Surrogate-model predictions

| crystal | method | remark | work of separation [J/m^2] |
|---|---|---|---|
| hexagonal AuSn(101̄0)/tetragonal FePd(001) stack | ML-r2SCAN+rVV10 | - | 2.58 |
| Fm-3m ScAs(100) on P63/mmc Tc(0001) | ML-r2SCAN+rVV10 | - | 2.69 |
| film of Ba(110) on ζ-Fe2N-type V₂C(111) | ML-r2SCAN+rVV10 | this method has passed no lab check, and failed one on pairs that react | 1.85 |
| hexagonal Zr₅Al₃C(101̄1)/rhombohedral Ca₂PI(101̄4) stack | ML-r2SCAN+rVV10 | this method failed a lab check: work of separation | 1.33 |